# Surrogate-model predictions for possibly hypothetical materials (not first-principles results)

Q: What does ML-r2SCAN+rVV10 give for the R-3c AlF<sub>3</sub>(0001)/Immm RbO(011) interface (remark: this method failed a lab check)?
A: The ideal work of separation (W<sub>sep</sub>) is 0.5 J m⁻².